Machine-learned estimates follow: all values approximate what the named method would give, and none is a calculation or measurement. Some random noise has been added.

For the Li interstitial at the interface between ZrW2 and Si(111) (remark: an idealized interface), ML-predicted r2SCAN gives the minimum segregation energy (interface minus semiconductor interior, at the most favourable site) as 0.3 eV.
The segregation energy per atom (most stable interface position minus a position inside the semiconductor) for a single Mn interstitial at the buried interface of Au-covered Si(110) (remark: an idealized interface), according to ML-predicted r2SCAN, is about -1.2 eV.
Checked the ML-predicted r2SCAN interface segregation energy for interstitial Mo at the interface of LaGa2 on Si(110) (remark: an idealized interface) and got about -1.89 eV.
With exchange and correlation described by ML-predicted r2SCAN, the best-site segregation energy (interface minus semiconductor interior) for a single Ga atom replacing Si at the interface of ZrPt3 (relaxed from COD 1522858) on Si(111) (remark: an idealized interface) is -0.73 eV.
